amorphous Ta38Si39Fe23 oxide by ML-r2SCAN+rVV10 (remark: a learned potential made the glass) => E-modulus 73 GPa
Si–Y–Sn–O glass (17.8 at.% Si, 17.4 at.% Y, 1.1 at.% Sn and 63.8 at.% O) by ML-r2SCAN+rVV10 (remark: a learned potential made the glass) => E-modulus 93 GPa
Zr–Y–P–O glass (24.1 at.% Zr, 8.2 at.% Y, 2.1 at.% P and 65.6 at.% O) by ML-r2SCAN+rVV10 (remark: a learned potential made the glass) => E-modulus 128 GPa
glassy FeZrCoP (atomic ratio Fe:Zr:Co:P = 60:17:14:9) by ML-r2SCAN meta-GGA (remark: a learned potential made the glass; the modulus is about 15% above a fully relaxed glass's) => E-modulus 131 GPa
amorphous Sc57Hf43 oxide by ML-r2SCAN+rVV10 (remark: a learned potential made the glass) => E-modulus 144 GPa
amorphous Nb50Ti29Sc12Zr9 oxide by ML-r2SCAN+rVV10 (remark: a learned potential made the glass) => E-modulus 97 GPa
Al–B–Zn–O glass (27.6 at.% Al, 9.8 at.% B, 3.3 at.% Zn and 59.3 at.% O) by ML-r2SCAN+rVV10 (remark: a learned potential made the glass) => E-modulus 127 GPa
amorphous P47Al32Bi21 oxide by ML-r2SCAN+rVV10 (remark: a learned potential made the glass) => E-modulus 59 GPa
amorphous Nb54Al46 oxide by ML-r2SCAN+rVV10 (remark: a learned potential made the glass) => E-modulus 97 GPa
Si–Ba–Al–O glass (24 at.% Si, 6.2 at.% Ba, 6.2 at.% Al and 63.6 at.% O) by ML-r2SCAN+rVV10 (remark: a learned potential made the glass) => E-modulus 61 GPa
glassy CoMoP (atomic ratio Co:Mo:P = 58:20:22) by ML-r2SCAN meta-GGA (remark: a learned potential made the glass; the modulus is about 15% above a fully relaxed glass's) => E-modulus 180 GPa
Zn–Sn–O glass (40.2 at.% Zn, 6.5 at.% Sn and 53.3 at.% O) by ML-r2SCAN+rVV10 (remark: a learned potential made the glass) => E-modulus 99 GPa
Al–La–Ti–O glass (18.8 at.% Al, 16 at.% La, 4.3 at.% Ti and 60.9 at.% O) by ML-r2SCAN+rVV10 (remark: a learned potential made the glass) => E-modulus 97 GPa
Hf–Al–Si–O–N glass (21.3 at.% Hf, 10.7 at.% Al, 6.1 at.% Si, 43.9 at.% O and 18 at.% N) by ML-r2SCAN+rVV10 (remark: a learned potential made the glass) => E-modulus 156 GPa
amorphous Si45In30W25 oxide by ML-r2SCAN+rVV10 (remark: a learned potential made the glass) => E-modulus 57 GPa
CN:H glass (62 at.% C, 22 at.% N and 16 at.% H, ρ = 2.341 g/cm³) by ML-r2SCAN+rVV10 (remark: a learned potential made the glass) => E-modulus 247 GPa